Calculated results with some random noise added

- monoclinic ZrO2 (space group P21/c), complex of substitutional Cl on the O sublattice and Ga on the Zr site: approximate HSE06 (remark: the host may rearrange around Cl_O–Ga_Zr(+4)) charge transition level (+4/0) below the conduction band minimum 4.52 eV
- hexagonal GaN, nearest-neighbour configuration of Al substituting for Ga and substitutional Mn on the Ga site: approximate HSE06 CBM-referenced depth of ε(+1/0) 2.28 eV